Machine-learning estimates, not calculations

At the ML-predicted HSE level, a defect pair of a S-on-C substitution and a Se-on-Si substitution in 4H-SiC shows a binding energy (positive if they attract) (S_C(+2) + Se_Si(0) → S_C–Se_Si(+2)) of 1.04 eV.
According to estimated HSE, B on Hf's site next to P on O's site in HfO2 in Pca21 has a binding energy (positive if they attract) (between neutral defects) of 3.95 eV.